{"compound": "monoclinic SnRhCl₅", "space_group": "P2₁, No. 4", "method": "ML-DFT (r2SCAN)", "predicted band gap [eV]": 2.00}
{"compound": "melt-quenched amorphous Co₀.₅₅Ti₀.₃₅Al₀.₁", "method": "ML-DFT (r2SCAN)", "remark": "a learned potential made the glass; the modulus is about 15% above a fully relaxed glass's", "Young's modulus [GPa]": 139}
{"compound": "NaPd2Ga", "space_group": "P4/mmm", "method": "ML-DFT (r2SCAN)", "phonon-limited resistivity at 300 K [μΩ cm]": 8.1}
{"compound": "orthorhombic TaVSi", "space_group": "Fmmm, No. 69", "method": "ML-DFT (r2SCAN)", "bulk modulus [GPa]": 217}
{"compound": "tetragonal silver aluminium sulfide", "space_group": "I4̄2d, No. 122", "system": "Al-on-S antisite defect", "method": "ML-r²SCAN with HSE06 band edges", "remark": "further charges may be stable", "transition level above valence band (0/-1) [eV]": 2.35}
{"compound": "hexagonal Sn₃In", "space_group": "P6̄2m, No. 189", "method": "ML-r²SCAN+rVV10", "remark": "without LO-TO splitting", "top optical phonon [cm-1]": 132}
{"compound": "Mo4PdAu", "space_group": "P2/m", "method": "ML-DFT (r2SCAN)", "energy of formation [eV/atom]": 0.05}
{"compound": "monoclinic Nb₇Gd₃N₂O₇", "space_group": "P2₁/c, No. 14", "method": "ML-PBEsol+SOC", "phonon-limited resistivity at 300 K [μΩ cm]": 77}